Rough figures, taken from calculations and perturbed at random.

Within the approximate HSE06 hybrid DFT approximation, the ε(0/-2) − Ev for a complex of an interstitial hydrogen atom and oxygen replacing nitrogen in AlN (remark: at or just beyond a band edge in HSE06) takes the value about 5.86 eV.
Going by approximate r2SCAN meta-GGA, the ε(+1/0) − Ev for a complex of oxygen replacing nitrogen and manganese replacing gallium in GaN should be 0.41 eV.
Property: ε(+5/+4) − Ev; system: a complex of silicon replacing germanium and nitrogen replacing oxygen in rutile GeO2 (remark: N_O–Si_Ge(+5) may not be converged; N_O–Si_Ge(+4) has rearranged away from the named sites); approximate r2SCAN meta-GGA value: -0.10 eV.
In this work, the ε(-1/-2) − Ev for a complex of tantalum replacing hafnium and indium replacing hafnium in baddeleyite-type HfO2 at the approximate r2SCAN meta-GGA level is 3.9 eV.
[approximate HSE06 hybrid DFT] The ε(0/-1) − Ev for a complex of lutetium replacing hafnium and barium replacing hafnium in monoclinic HfO2 (remark: the host may rearrange around Ba_Hf–Lu_Hf(0); the host may rearrange around Ba_Hf–Lu_Hf(-1)) is 0.71 eV.
Based on approximate r2SCAN meta-GGA, the ε(-1/-2) − Ev for a complex of nitrogen replacing oxygen and aluminum replacing hafnium in ferroelectric orthorhombic HfO2 is estimated at about 1.82 eV.
Question: For a complex of yttrium replacing aluminum and chlorine replacing oxygen in alpha-Al2O3, what is the ε(+2/+1) − Ev in approximate HSE06 hybrid DFT? Answer: 0.01 eV.
The table lists the approximate r2SCAN meta-GGA ε(-2/-3) − Ev for Ge vacancy in diamond-cubic Ge (Fd-3m) as about 0.7 eV.
In approximate r2SCAN meta-GGA, the ε(+1/0) − Ev associated with a complex of silicon replacing gallium and sulfur replacing arsenic in GaAs is about 0.28 eV.
For B on C's site next to a vacancy of C in 4H-SiC (P63mc), the ε(+1/0) − Ev expected from approximate HSE06 hybrid DFT is about 1.96 eV.
What does approximate r2SCAN meta-GGA give for the ε(0/-1) − Ev of a complex of titanium replacing aluminum and scandium replacing aluminum in AlN? about 4.3 eV.
The predicted ε(0/-1) − Ev for Be on Ga's site next to Ca on Ga's site in beta-Ga2O3 (C2/m), using approximate PBE0, is 2.2 eV.
